Estimated by a model fitted to DFT

We ran estimated r²SCAN+rVV10 on a K2Te(111)/WSe2(0001) stack and found that its work of separation is 0.26 J m-2.
We ran estimated r²SCAN+rVV10 on a MoP(10-11)/Mo3B2(110) stack and found that its work of separation is 5.28 J m-2.
When Cmcm NiB(111) on P4/mmm NbRu(101) is calculated with estimated r²SCAN+rVV10, the work of separation is 4.51 J m-2.
We ran estimated r²SCAN+rVV10 on an Ag2O(110)/Sc2Te3(001) stack and found that its work of separation is 1.53 J m-2.
When a TaSb2(001)/Mg3Sb2(10-11) stack is calculated with estimated r²SCAN+rVV10 (remark: this method failed a lab check: work of separation), the work of separation is 1.36 J m-2.
When a Hf(10-11)/Mo(111) stack is calculated with estimated r²SCAN+rVV10, the work of separation is 4.31 J m-2.
We ran estimated r²SCAN+rVV10 on a LaSn3(100)/TaAs2(20-1) stack and found that its work of separation is 1.9 J m-2.
We ran estimated r²SCAN+rVV10 on a Zr2InN(0001)/MgAl2O4(111) stack (remark: this method failed a lab check: work of separation) and found that its work of separation is 2.52 J m-2.
When a LiO(10-12)/Rb2CaH4(001) stack is calculated with estimated r²SCAN+rVV10, the work of separation is 0.68 J m-2.
When a RhSi(110)/hexagonal YSi2(10-11) stack is calculated with estimated r²SCAN+rVV10, the work of separation is 1.95 J m-2.
We ran estimated r²SCAN+rVV10 on a rock-salt NbN(100)/TbTe(100) stack and found that its work of separation is 1.19 J m-2.
When a Ca2ZnN2(110)/Ba2TiSi2O8(110) stack is calculated with estimated r²SCAN+rVV10, the work of separation is 1.76 J m-2.
We ran estimated r²SCAN+rVV10 on P4/mmm PdHg(101) on Fd-3m YNi2(111) and found that its work of separation is 2.8 J m-2.
We ran estimated r²SCAN+rVV10 on an Y3Ge4(001)/Ta(100) stack and found that its work of separation is 3.25 J m-2.
We ran estimated r²SCAN+rVV10 on a RuS2(100)/KMgH3(100) stack and found that its work of separation is 0.88 J m-2.
We ran estimated r²SCAN+rVV10 on a NiS(11-20)/Fe(110) stack and found that its work of separation is 3.15 J m-2.
We ran estimated r²SCAN+rVV10 on a Ti2C(100)/PdGe(101) stack and found that its work of separation is 2.67 J m-2.
When an Ir2Si(001)/Ba5Ta4O15(0001) stack is calculated with estimated r²SCAN+rVV10 (remark: this method failed a lab check: work of separation), the work of separation is 0.73 J m-2.
We ran estimated r²SCAN+rVV10 on Pm-3m KZnF3(100) on Pm-3m RbCaF3(100) and found that its work of separation is 0.85 J m-2.
We ran estimated r²SCAN+rVV10 on a Nb6C5(11-1)/TaB2(0001) stack and found that its work of separation is 4.11 J m-2.
When a tetragonal MoO2(101)/SiO2(101) (P41212) stack is calculated with estimated r²SCAN+rVV10 (remark: this method failed a lab check: work of separation), the work of separation is 2.86 J m-2.
When Fd-3m ZrMo2(100) on P63/mmc PtSn(10-10) is calculated with estimated r²SCAN+rVV10, the work of separation is 3.55 J m-2.
We ran estimated r²SCAN+rVV10 on Li(110) on a ZrO2(001) (tetragonal zirconia structure) substrate (remark: this method failed a lab check: a work of adhesion's change between two substrates) and found that its work of separation is 1.42 J m-2.
We ran estimated r²SCAN+rVV10 on I4/mcm Hf2Ge(211) on P63/mmc Ti2GaC(0001) and found that its work of separation is 3.97 J m-2.
We ran estimated r²SCAN+rVV10 on a HoRh(111)/NdSe(100) stack and found that its work of separation is 2.11 J m-2.
We ran estimated r²SCAN+rVV10 on a TiSi2(021) (Cmcm)/Pm(0001) stack and found that its work of separation is 2.81 J m-2.
When an Ir(111)/Zr9S2(101) stack is calculated with estimated r²SCAN+rVV10, the work of separation is 5.19 J m-2.
We ran estimated r²SCAN+rVV10 on Pm-3m BaNbO3(110) on Pnma YScO3(001) (remark: this method failed a lab check: work of separation) and found that its work of separation is 2.95 J m-2.
We ran estimated r²SCAN+rVV10 on a Gd2BiO2(001)/Ni3Sn4(001) stack and found that its work of separation is 2.21 J m-2.
We ran estimated r²SCAN+rVV10 on a Ta4AlC3(0001)/YPt2(100) stack and found that its work of separation is 4.11 J m-2.
We ran estimated r²SCAN+rVV10 on a Ta3B2(110)/TiTe2(0001) stack and found that its work of separation is 1.83 J m-2.
When a TaC(100)/Co2B(101) stack is calculated with estimated r²SCAN+rVV10, the work of separation is 3.69 J m-2.